Machine-learning estimates, not calculations

- Ce(111) coating on Sr-terminated SrMoO3(001) (cubic perovskite structure): ML-r²SCAN+rVV10 (remark: this method has passed no lab check, and failed one on pairs that react) work of separation 1.8 J/m2
- Ta2Ni(110) (I4/mcm)/Co2MnSn(100) (Fm-3m): ML-r²SCAN+rVV10 work of separation 5.2 J/m2
- HfRu(111) (Pm-3m)/BaTe3(101) (P-421m): ML-r²SCAN+rVV10 (remark: this method failed a lab check: work of separation) work of separation 2.6 J/m2
- P4/mmm MnGa(001) on P63/mmc Cr2AlC(0001): ML-r²SCAN+rVV10 work of separation 4.9 J/m2
- P63/mmc Os(0001) on Pm-3m ZrRh3(110): ML-r²SCAN+rVV10 work of separation 4.7 J/m2
- Fm-3m Ir2P(110) on Cmcm Sr2Ta2O7(010): ML-r²SCAN+rVV10 (remark: this method failed a lab check: work of separation) work of separation 1.1 J/m2
- Ca(110) (Fm-3m)/Li2S(110) (Fm-3m): ML-r²SCAN+rVV10 (remark: this method failed a lab check: work of separation) work of separation 0.8 J/m2
- Pnma IrSi(011) on Fm-3m KCl(100): ML-r²SCAN+rVV10 (remark: this method failed a lab check: work of separation) work of separation 0.4 J/m2
- P21/c Pt5Se4(001) on R-3c Ni3C(10-14): ML-r²SCAN+rVV10 work of separation 2.8 J/m2
- Nd2O2Te(103) (I4/mmm)/InP(110) (F-43m): ML-r²SCAN+rVV10 work of separation 0.7 J/m2
- Im-3m Nb(100) on I4/mmm Bi2O2Te(103): ML-r²SCAN+rVV10 (remark: this method failed a lab check: work of separation) work of separation 2.8 J/m2
- Ir4Si5(001) (P21/m)/MoTe2(001) (P21/m): ML-r²SCAN+rVV10 work of separation 1.3 J/m2
- CsPbCl3(100) (Pm-3m)/Sr2Sn(001) (Pnma): ML-r²SCAN+rVV10 work of separation 1.2 J/m2
- V3Sn(100) (Pm-3n)/PbTe(110) (Fm-3m): ML-r²SCAN+rVV10 (remark: this method failed a lab check: work of separation) work of separation 1.5 J/m2
- La(0001) (P63/mmc)/TaNi3(100) (Pmmn): ML-r²SCAN+rVV10 work of separation 3.2 J/m2
- CaGeN2(100) (I-42d)/ZnGeP2(100) (I-42d): ML-r²SCAN+rVV10 work of separation 1.9 J/m2
- Au(111) coating on TiO2(001) (brookite structure): ML-r²SCAN+rVV10 (remark: this method failed a lab check: a work of adhesion's change between two substrates) work of separation 0.6 J/m2
- Pmmn Ag3Sn(100) on P-3m1 SrMg2As2(0001): ML-r²SCAN+rVV10 (remark: this method failed a lab check: work of separation) work of separation 0.9 J/m2
- Sr(10-11) (P63/mmc)/MgTe(10-10) (P63mc): ML-r²SCAN+rVV10 (remark: this method failed a lab check: work of separation) work of separation 0.8 J/m2
- PbSe(111) (Fm-3m)/ZnTiO3(0001) (R-3): ML-r²SCAN+rVV10 work of separation 0.6 J/m2
- Ni3Se2(01-12) (R32)/Rb2PtCl6(110) (Fm-3m): ML-r²SCAN+rVV10 (remark: this method failed a lab check: work of separation) work of separation 0.2 J/m2
- ScPd3(100) (Pm-3m)/Ir3Si4(100) (Pnma): ML-r²SCAN+rVV10 work of separation 4 J/m2
- ZnSiO3(110) (C2/c)/RuSb2(101) (Pnnm): ML-r²SCAN+rVV10 work of separation 0.9 J/m2
- ZrPtGe(100) (Pnma)/MgCu2(100) (Fd-3m): ML-r²SCAN+rVV10 work of separation 3.1 J/m2